Surrogate-model predictions

When R-3m Bi(0001) on P21/m PbTi3O7(001) is calculated with ML-predicted r2SCAN+rVV10 (remark: this method failed a lab check: work of separation), the work per unit area to separate the interface into two free surfaces is 0.43 J/m2.